amorphous Ge51Sc49 oxynitride with 39% N; ML-r2SCAN (remark: a learned potential made the glass); E$_{form}$ -2.1 eV per atom
amorphous Hf$_{0.39}$Ti$_{0.32}$Zr$_{0.29}$O$_2$; ML-r2SCAN (remark: a learned potential made the glass); DC dielectric constant 23
AgMg(110)/LaGaO$_3$(120) stack; ML-r²SCAN+rVV10 with HSE06 band edges; electron Schottky barrier 1.9 eV
FeCo$_2$Ga contact to InGaP$_2$(001); ML-r²SCAN with HSE06 band edges (remark: this method failed a lab check); electron Schottky barrier 0.8 eV
Bi$_2$CoSnO$_6$ [P2$_1$]; ML-r²SCAN+U; shear modulus 47 GPa
Fe2PoTe3 [P-3m1]; ML-r²SCAN+rVV10; bulk modulus B 37 GPa
tantalum containing dissolved zinc at 750 kelvin; ML-r2SCAN; grain-boundary segregation free energy ΔG$_{seg}$ -0.8 eV
Ag$_3$In$_5$As$_2$Se$_6$ [I-43m]; ML-r²SCAN+rVV10; shear modulus 14 GPa